Properties predicted by machine learning for possibly hypothetical materials.

Crystal  Theory  Barrier height ΦBn [eV]
film of CuPd (110) on Sc2O3 (110) (bixbyite type)  ML-r2SCAN+rVV10 with HSE06 band edges  2.74
film of AgMg (110) on Ti-terminated CaTiO3 (010) (orthorhombic perovskite type)  ML-r2SCAN+rVV10 with HSE06 band edges  0.19
film of Cu3Au (111) on PbF2 (111) (fluorite type)  ML-r2SCAN+rVV10 with HSE06 band edges  2.41
film of NiAl (110) on ZnF2 (110) (rutile type)  ML-r2SCAN+rVV10 with HSE06 band edges  1.21
film of Ni (001) on BaO-terminated BaSnO3 (001) (cubic perovskite type)  ML-r2SCAN+rVV10 with HSE06 band edges  -0.28
film of Sc (0001) on YF3 (010) (β-YF3 type)  ML-r2SCAN+rVV10 with HSE06 band edges  2.69
Cu(001) on K-ended KMgF3(001) (cubic perovskite structure)  ML-r2SCAN+rVV10 with HSE06 band edges  5.56
film of Pt (111) on GeO2 (110) (rutile structure)  ML-r2SCAN+rVV10 with HSE06 band edges  0.97
AgMg(110) on WO3(001) (monoclinic tungsten trioxide structure)  ML-r2SCAN+rVV10 with HSE06 band edges  0.10
film of TiN (001) on Y2Si2O7 (111) (thortveitite type)  ML-r2SCAN+rVV10 with HSE06 band edges  1.56
Cr(110) on SnO(001) (litharge structure)  ML-r2SCAN+rVV10 with HSE06 band edges  -0.18
Cu(111) on BaF2(110) (fluorite structure)  ML-r2SCAN+rVV10 with HSE06 band edges  4.08